{"formula": "NbRh/InGaP2 (001)", "xc": "ML-DFT-r2SCAN", "γ_int [J/m^2]": 0.0}
{"formula": "In2ZnSiP4", "sg": "I-4", "xc": "ML-DFT-r2SCAN", "predicted VBM–CBM gap [eV]": 1.7}
{"formula": "Ag host with In solute at T = 600 K", "xc": "ML-DFT-r2SCAN", "free energy of solute segregation to grain boundaries [eV]": -0.1}
{"formula": "amorphous Al0.5Si0.5O0.91N0.56", "xc": "ML-r2SCAN+rVV10", "remark": "a learned potential made the glass", "mass density (ρ) [g cm⁻³]": 2.9}
{"formula": "NbGa3Ba3Ge2O14", "sg": "P321", "case": "neutral O vacancy (V_O), μ_O at the O-rich limit", "xc": "ML-DFT-r2SCAN", "energy of formation [eV]": 3.7}
{"formula": "PtGeS3", "sg": "C2/m", "case": "S on the Ge site (S_Ge)", "xc": "ML-DFT-HSE06", "remark": "further charges may be stable", "trap level Et − Ev (0/+) [eV]": 0.8}
{"formula": "MoSi2 (001)/Cu2MgSiSe4 (010) stack", "xc": "ML-r2SCAN+rVV10", "remark": "this method failed a lab check", "work of interfacial separation [J/m^2]": 1.0}
{"formula": "RhNi4InZn8Sr2", "sg": "I4mm", "xc": "ML-DFT-r2SCAN", "bulk elastic modulus [GPa]": 83}
{"formula": "YBO2Se", "sg": "Cmc21", "case": "B-site S (S_B)", "xc": "ML-DFT-HSE06", "remark": "further charges may be stable", "trap level Et − Ev (0/+) [eV]": 1.0}
{"formula": "KRb3Cl6", "sg": "F-43m", "xc": "ML-r2SCAN+rVV10", "electron effective mass [m_0]": 6}
{"formula": "(20-3) SbO5P surface", "sg": "Cc", "xc": "ML-DFT-r2SCAN", "E_surf [J/m^2]": 1.3}
{"formula": "SnCdAg2Te4", "sg": "I-42m", "case": "Cd-site Li (Li_Cd)", "xc": "ML-r2SCAN with HSE06 band edges", "remark": "further charges may be stable", "trap level Et − Ev (−/0) [eV]": 0.0}
{"formula": "Ru3Re2Ta4Li2", "sg": "I4/mmm", "xc": "ML-DFT-r2SCAN", "Drude plasma frequency [eV]": 3.3}
{"formula": "a-HfO2/crystalline Nb3Mg interface, with 4.5 O/nm² at the interface", "xc": "ML-DFT-r2SCAN", "remark": "a learned potential made the glass", "unrelaxed Wad [J/m^2]": 3.0}
{"formula": "ZrSiS/1L-MoSe2", "xc": "ML-r2SCAN+rVV10", "work per unit area to rigidly separate the interface [J/m^2]": 0.3}
{"formula": "SnSc2C", "sg": "R-3m", "xc": "ML-DFT-PBEsol", "room-temperature resistivity [μΩ-cm]": 16}